These calculated values have been blurred a little, so none is exact.

In this work, the electron barrier for a cubic molybdenum(110)/orthorhombic strontium bismuth tantalate (100) Schottky contact (remark: this method failed a lab check: a barrier's change between two metals on one substrate) at the approximate r²SCAN+rVV10 with HSE06 band edges level is about 1.24 eV.
The approximate r²SCAN+rVV10 with HSE06 band edges functional places the electron barrier for a cubic zirconium nitride (100)/cubic cadmium telluride (100) Schottky contact (remark: this method failed a lab check: a barrier's change between two metals on one substrate) at 0.3 eV.
Density functional theory with approximate r²SCAN with HSE06 band edges puts the electron barrier for TiPt3 on Si(111) (remark: this method failed its lab check) at 0.4 eV.
Next is a film of NbIr on O-terminated diamond(001) (remark: this method failed its lab check), where approximate r²SCAN with HSE06 band edges puts the electron barrier at 3.3 eV.
When Hf₀.₅Ti₀.₅O₁.₇₁N₀.₁₉/4H-SiC (remark: a learned potential made the glass; this method failed a lab check: barrier for electrons) is treated with approximate r²SCAN with hybrid band edges, the electron barrier is -0.1 eV.
Checked the approximate r²SCAN with HSE06 band edges electron barrier for a film of NbAu₂ on InGaP₂(001) (remark: this method failed its lab check) and got 0.59 eV.
When Sr on ZnO(000-1) (remark: this method failed its lab check) is treated with approximate r²SCAN with HSE06 band edges, the electron barrier is about 0.5 eV.
The table lists the approximate r²SCAN+rVV10 with HSE06 band edges electron barrier for zirconia(−111) (baddeleyite type) with an iridium(111) overlayer as about 2.2 eV.
The value we adopt for the approximate r²SCAN with HSE06 band edges electron barrier of a film of hafnium on InAlP₂(001) (remark: this method failed a lab check: a barrier's change between two contacts on one III–V crystal; this method failed a lab check: a barrier's change between two nitrides or other such compounds on Si or Ge) is about 1.9 eV.
Based on approximate r²SCAN+rVV10 with HSE06 band edges, the electron barrier for monolayer WSi2N4 on Co(10-10) (remark: this method failed a lab check: a barrier's change between two contacts, against spectra) is estimated at about 0.6 eV.
